## YPOS (space group P2221)
ML-DFT-r2SCAN results
G: 36 GPa